Machine-learning estimates, not calculations

a CdS(110) [F-43m]/ZnSnP2(101) [I-42d] junction was studied in ML-predicted r2SCAN+rVV10, where its work of separation equals 0.85 J/m².
Within ML-predicted r2SCAN+rVV10, the Ta(110)/Bi2O3(−101) interface (remark: this method failed a lab check: a work of adhesion's change between two substrates) is found to have a work of separation of 2.68 J/m².
a HfSi2(010) [Cmcm]/YAlO3(100) [Pnma] junction was studied in ML-predicted r2SCAN+rVV10 (remark: this method failed a lab check: work of separation), where its work of separation equals 1.54 J/m².
an InGaP2(001) [P-4m2] [zincblende (100)]/Ba2ZnO3(001) [C2/c] junction was studied in ML-predicted r2SCAN+rVV10, where its work of separation equals 1.03 J/m².